{"compound": "Al6In2Fe2AsPd27", "space_group": "P4/mmm", "method": "ML-DFT (r2SCAN)", "DOS(EF) [per eV per atom]": 0.46}